Estimates for ideal, clean interfaces

formula; method; remark; work of separation [J/m²]
I4/mmm TiAl3(101) on C2/m In2Si2O7(110); surrogate r²SCAN+rVV10; this method failed a lab check: work of separation; 2.65
Pmmn TaNi3(001) with a Cmcm SrSn(111) overlayer; surrogate r²SCAN+rVV10; -; 2.42
C2/c GdNbO4(110) with a Pm-3m ScPt(110) overlayer; surrogate r²SCAN+rVV10; this method failed a lab check: work of separation; 1.9
Fm-3m Li2Te(111) with a Fm-3m NbN(100) overlayer; surrogate r²SCAN+rVV10; this method failed a lab check: work of separation; 0.68
I4/mmm Bi2O2Se(103) with a Pm-3m BaSnO3(110) overlayer; surrogate r²SCAN+rVV10; -; 1
Fm-3m CaS(100) with a P4/mmm NbIr(101) overlayer; surrogate r²SCAN+rVV10; this method failed a lab check: work of separation; 1.03
Pm-3n Mo3Ga(110) with a P6/mmm TiB2(10-11) overlayer; surrogate r²SCAN+rVV10; -; 4.56
P6/mmm ScB2(0001) with a P4_2/mnm RuO2(100) overlayer; surrogate r²SCAN+rVV10; -; 5.77